SrLaPS (No. 160) by ML-r2SCAN+rVV10 → predicted energy band gap 1.09 eV